Please note that all values here are machine-learned estimates of the indicated method's results, not actual calculations or measurements. Some random noise has been added.

Question: For the Os(0001)/TaN(10-11) (ε-TaN structure) junction incorporating H impurities at 1.3e15 cm⁻² (remark: this method has passed no lab check, and failed one on pairs that react), what is the work of adhesion (energy per area to part the interface into relaxed surfaces, leaving the impurity where the energy is lower) in surrogate r2SCAN+rVV10? Answer: 2.2 J/m².
For the Nb(110)-on-TiAl-ended antiperovskite-type Ti3AlC(111) interface carrying B at a dose of 8.3e14 cm^-2 (remark: not checked against measurements), we find the surrogate r2SCAN separation energy per unit area (after relaxation, impurity kept on the side that minimizes the energy) to be 4.65 J/m2.
Within surrogate r2SCAN, the interfacial work of separation (both surfaces relaxed, impurity retained by the one that binds it more strongly) for Cr(110) bonded to MnP-type NiGe(210) with 7.0 atoms/nm² of Ti in between (remark: not checked against measurements) comes to 4.02 J/m2.
For Cu(111) on Zr-ended ZrB2(0001) (aluminium diboride structure) with 6.6 atoms of B per square nanometre where the two meet (remark: this method has passed no lab check, and failed one on pairs that react), the interfacial work of separation expected from surrogate r2SCAN+rVV10 is 4.72 J/m².
Applied to Nb(110) on HfO2(-111) (baddeleyite structure) with 5.7e14 atoms/cm² of B where the two meet (remark: this method failed a lab check: a work of adhesion's change between two substrates), surrogate r2SCAN+rVV10 gives the relaxed work of separation as about 1.8 J/m².
The surrogate r2SCAN+rVV10 relaxed separation work for a layer of NiAl(110) on a substrate of MoSi2(001) (molybdenum disilicide structure) with a sheet density of 4.9e14 N atoms per cm² sandwiched between them (remark: this method has passed no lab check, and failed one on pairs that react) is 2.67 J/m2.
Checked the surrogate r2SCAN+rVV10 work of separation (relaxed, with the impurity staying on whichever surface gives the lower energy) for an interface holding N at 13.9 atoms per nm² between W(110) and Nb2O5(111) (B-type pentoxide structure) (remark: this method failed a lab check: a work of adhesion's change between two substrates) and got 0.5 J/m2.
For the separation energy per unit area (after relaxation, impurity kept on the side that minimizes the energy) of an overlayer of CuAu(101) on SiC(10-10) (4H structure) with 0.40 ML of Cr at the buried interface (remark: this method failed its lab check), surrogate r2SCAN+rVV10 yields 2.3 J/m2.
The table lists the surrogate r2SCAN+rVV10 relaxed separation work (lower of the values for leaving the impurity on the film or on the substrate) for the In(101)/β-gallia-type Al2O3(100) stack with Cl at 2.3 atoms per nm² between the layers (remark: this method failed a lab check: a work of adhesion's change between two substrates) as 0.19 J/m2.
In the case of Al(111) on MoSi2(101) (molybdenum disilicide structure) with 0.42 ML of O where the two meet (remark: this method has passed no lab check, and failed one on pairs that react), the relaxed work of separation (cost per unit area of detaching the film, with the impurity on the more favourable face) from surrogate r2SCAN+rVV10 is about 1.6 J/m2.
For Pt(001) on Re-ended rhenium diboride-type ReB2(0001) with an amount of Si equivalent to 0.18 ML trapped beneath the film (remark: not checked against measurements), the relaxed separation energy per unit area at the surrogate r2SCAN level of theory is about 4.86 J/m2.
For a system consisting of Fe(110) on Sn-ended 211 MAX-type Zr2SnC(0001) with N at an areal density of 5.1 nm^-2 trapped beneath the film (remark: not checked against measurements), the surrogate r2SCAN work of separation after relaxation is 1.88 J/m².
If surrogate r2SCAN is used for CuZn(110) on N-ended TaN(0001) (tungsten carbide structure) with S at 0.71 monolayer coverage trapped beneath the film (remark: not checked against measurements), the resulting work of separation (relaxed separated slabs minus the joined interface, per unit area, with the impurity on its preferred side) is 0.1 J/m2.
